# Learned estimates of DFT results for known or invented materials

ML-r2SCAN+rVV10 predicts that P63/mmc Ru(0001) on Pnma TiB(210) (remark: this method failed a lab check) has a work of interfacial separation of 5.3 J m⁻².
ML-r2SCAN+rVV10 gives cubic CdSe (111)A deposited on As₂Te₃ (201) (remark: this method failed a lab check) a work of interfacial separation of 0.3 J m⁻².
ML-r2SCAN+rVV10 predicts that monoclinic MoO₂ (010) deposited on FeP₂ (101) (remark: this method failed a lab check) has a work of interfacial separation of 2.0 J m⁻².
ML-r2SCAN+rVV10 predicts that HoHg (100) deposited on BaSnO₃ (100) (remark: this method failed a lab check) has a work of interfacial separation of 4.4 J m⁻².
ML-r2SCAN+rVV10 gives MoSe₂ (0001) deposited on InVO₄ (001) (remark: this method failed a lab check) a work of interfacial separation of 0.5 J m⁻².
ML-r2SCAN+rVV10 predicts that Ta₂GaC (0001) deposited on MgGeN₂ (010) (remark: this method failed a lab check) has a work of interfacial separation of 3.4 J m⁻².
ML-r2SCAN+rVV10 predicts that Cmcm InVO4(010) on P21/m Ir4Si5(001) (remark: this method failed a lab check) has a work of interfacial separation of 2.2 J m⁻².
ML-r2SCAN+rVV10 predicts that MgI₂ (0001) deposited on rhombohedral GeTe (112̄0) (remark: this method failed a lab check) has a work of interfacial separation of 0.2 J m⁻².